Estimates, from a fitted model

For each compound: ML-estimated highest phonon frequency [cm⁻¹]; ML-estimated room-temperature thermal conductivity [W m⁻¹ K⁻¹]
Co(TlO)₂, 530 3.12
LaHSO5, 2100 2.47
Cu₄Te₃Se₂S₆, 360 1.33
MgZnY₀.₁Fe₃.₉O₈, 690 6.3
CrP0.21Sb0.79, 340 4.15
Pbcn TaLuSnO₆, 830 4.10
Li₂PtC₂, 1900 9.5
C₇H₂Se₂.₄O₃.₆, 3200 2.67
Na₂C₂O, 1700 4.52
CaFe₅O₈, 710 5.2
K₂RuF₆, 600 1.60
Li₂Zn(WO₄)₂, 910 2.00
K₀.₈₅Na₀.₁₅O₂, 1100 1.11
K₂NaYCl₆, 290 1.18
TaO₁.₉₅Se₀.₀₅, 750 3.67
AlGe₂, 310 31.4
KCaTeO₃F, 720 1.28
Cs3Na2Co6Se8, 310 1.12
CdFe2S4, 380 4.02
Ca₂MgTeSe₆, 270 0.86
R3c Ag₃GdS₃, 300 0.429
Cd₃As₁.₉₂Sb₀.₀₈, 220 1.42
La2BaTiO6, 730 1.83
P-6c2 TaRbSi₃O₉, 1200 2.53
K2CoI4, 200 0.78
PtP, 450 19.7
VAs₃O₉, 1000 3.78
As₁.₀₃Sb₀.₉₇O₃, 790 1.98
Li₂Co(MoO₄)₂, 910 2.15
Fm-3m Rb₂NaYCl₆, 290 0.97
Rb₃TaSe₄, 280 0.76
LaNF₈, 1400 1.04